# Surrogate-model predictions for real and hypothetical materials (not calculations)

Calculations on Ca(111) on MoSi$_2$(110) with ML-r2SCAN+rVV10 (remark: this method failed a lab check) yield a W$_{sep}$ of 2.13 J/m². With ML-r2SCAN+U, we obtain for Li4NiO3 (P63/mmc) a ΔH$_f$ of -1.75 eV/atom. With ML-HSE06 + spin-orbit coupling, we obtain for the Ge/Au$_{0.0625}$B$_{0.9375}$ interface on GaAs(110) (remark: this method failed a lab check) a valence band offset ΔE$_v$ (positive if lower in the second layer) of 0.58 eV. With ML-HSE, we obtain for Ca$_2$BeAsP (Cmc2$_1$, orthorhombic) a high-frequency relative permittivity of 7.90. Calculations on a (100)-oriented surface of CaF$_2$ (P4$_2$/mnm, tetragonal) (from the bulk band edges) with ML-HSE yield an ionization potential of 10.45 eV. With ML-r²SCAN, we obtain for EuUIn$_2$Ir (I4/mmm, tetragonal) a predicted energy gap of 0.00 eV. With ML-r2SCAN+rVV10, we obtain for Pm-3m ScAl3(100) on Fm-3m SrO(100), fit 2 (remark: this method failed a lab check) a W$_{sep}$ of 0.97 J/m². With ML-HSE06 + spin-orbit coupling, we obtain for the In$_{0.5}$Al$_{0.5}$As$_{0.9375}$P$_{0.0625}$/InAs interface on InP(001) (remark: this method failed a lab check) a valence band offset ΔE$_v$ (positive if lower in the second layer) of -0.43 eV. With ML-r2SCAN+rVV10 with HSE06 band edges, we obtain for Al on Ge's site in Ga2Ge2S7 (Cmc21) (remark: further charges may be stable) a transition level ε(0/-) measured from the VBM of 0.76 eV. Calculations on Sr6Co8TeS18O3 (Pmc21) with ML-r²SCAN yield a clamped-ion permittivity ε$_∞$ computed with the r2SCAN functional of 8.9. With ML-RPBE, we obtain for a (111)-oriented surface of IrZn$_3$ (Pm$\bar{3}$m, cubic) a RPBE ΔE$_{ads}$(*N) of 1.07 eV. Calculations on MgRhPt (Imma, orthorhombic) with ML-r²SCAN yield a ΔH$_f$ of -0.49 eV/atom. Calculations on a (10$\bar{1}$2)-oriented surface of La$_2$O$_2$Se (P6$_3$/mmc, hexagonal) (from the bulk band edges) with ML-r²SCAN yield an ionization potential of 4.27 eV. Calculations on Rb$_2$Y$_2$PaS$_6$ (C2/m, monoclinic) with ML-r2SCAN+rVV10 yield an electron effective mass m* of 1.40 m0. With ML-r2SCAN+rVV10, we obtain for a Na$_2$Se(111) (Fm$\bar{3}$m)/CuGaSe$_2$(101) (I$\bar{4}$2d) stack (remark: this method failed a lab check) a W$_{sep}$ of 0.41 J/m². With ML-r2SCAN+rVV10 with HSE06 band edges, we obtain for ZrRu(100) (Pm$\bar{3}$m) on a RbSmS$_2$(10$\bar{1}$4) (R$\bar{3}$m) substrate (remark: this method failed a lab check; 4f levels left out) a Schottky barrier Φ$_n$ of 0.52 eV.